A fitted model's guesses for known or invented materials

LaAsTe (001) with a SrIn₂P₂ (0001) overlayer | ML-r2SCAN+rVV10 with HSE06 band edges | valence offset (film less substrate): 0.1 eV
polar orthorhombic ZrO₂ (110) with a Ca₂Nb₂O₇ (110) overlayer | ML-r2SCAN+rVV10 with HSE06 band edges | valence offset (film less substrate): 1.0 eV
Pm-3m TlCl(100) on Pnma LaAsTe(001) | ML-r2SCAN+rVV10 with HSE06 band edges | valence offset (film less substrate): -1.8 eV
RbF (100) with a MgSe (100) overlayer | ML-r2SCAN+rVV10 with HSE06 band edges | valence offset (film less substrate): 4.8 eV
GdTaO₄ (001) with a SnSe₂ (0001) overlayer | ML-r2SCAN+rVV10 with HSE06 band edges (remark: 4f levels left out) | valence offset (film less substrate): 1.8 eV
CoCr₂O₄ (100) with a MnTiO₃ (01-12) overlayer | ML-r2SCAN+rVV10 with HSE06 band edges | valence offset (film less substrate): 0.1 eV
SnF₃ (100) with a RuTe₂ (100) overlayer | ML-r2SCAN+rVV10 with HSE06 band edges | valence offset (film less substrate): 1.9 eV
InN (11-20) with a BaF₂ (110) overlayer | ML-r2SCAN+rVV10 with HSE06 band edges | valence offset (film less substrate): -4.2 eV
InP (111)B with a RbH (100) overlayer | ML-r2SCAN+rVV10 with HSE06 band edges | valence offset (film less substrate): -1.3 eV
InGaP₂ (100) [zincblende (110)] with a BaCu₂Se₂ (001) overlayer | ML-r2SCAN+rVV10 with HSE06 band edges | valence offset (film less substrate): 0.2 eV
R-3c PrAlO3(01-12) on Fd-3m Ge(100), fit 2 | ML-r2SCAN+rVV10 with HSE06 band edges (remark: 4f levels left out) | valence offset (film less substrate): -3.1 eV
Rb₂TeCl₆ (111) with a t-ZrO₂ (100) overlayer, fit 2 | ML-r2SCAN+rVV10 with HSE06 band edges | valence offset (film less substrate): 0.1 eV
CuBSe₂ (101) with an AgBr (111) overlayer | ML-r2SCAN+rVV10 with HSE06 band edges | valence offset (film less substrate): -0.7 eV
Cu₃VSe₄ (100) with a Ba₅Ta₄O₁₅ (0001) overlayer | ML-r2SCAN+rVV10 with HSE06 band edges | valence offset (film less substrate): -1.8 eV
Si (100) with a PdSe (110) overlayer, fit 3 | ML-r2SCAN+rVV10 with HSE06 band edges | valence offset (film less substrate): -0.3 eV
hexagonal MoTe₂ (0001) with an AgAlS₂ (101) overlayer | ML-r2SCAN+rVV10 with HSE06 band edges | valence offset (film less substrate): -1.0 eV
CaMoO₄ (101) with an YCuO₂ (10-10) overlayer, fit 2 | ML-r2SCAN+rVV10 with HSE06 band edges | valence offset (film less substrate): 2.4 eV
Ag₂SO₄ (011) with a KCl (100) overlayer | ML-r2SCAN+rVV10 with HSE06 band edges | valence offset (film less substrate): -1.4 eV
Pm-3m SrTiO3(100) on R-3m RbPrSe2(10-14) | ML-r2SCAN+rVV10 with HSE06 band edges (remark: 4f levels left out) | valence offset (film less substrate): -2.2 eV
t-ZrO₂ (001) with a ZnSe (110) overlayer | ML-r2SCAN+rVV10 with HSE06 band edges | valence offset (film less substrate): 3.0 eV
R3m GeTe(11-20) on Cmcm La3TaO7(110) | ML-r2SCAN+rVV10 with HSE06 band edges | valence offset (film less substrate): 2.7 eV
ZnSnSb₂ (100) with a tetragonal GeO₂ (100) overlayer, fit 3 | ML-r2SCAN+rVV10 with HSE06 band edges | valence offset (film less substrate): -3.7 eV
F-43m ErNiSb(110) on P42/nmc ZrO2(001) | ML-r2SCAN+rVV10 with HSE06 band edges (remark: 4f levels left out) | valence offset (film less substrate): 4.6 eV
Fm-3m NaBr(110) on Fm-3m BaF2(110) | ML-r2SCAN+rVV10 with HSE06 band edges | valence offset (film less substrate): 3.0 eV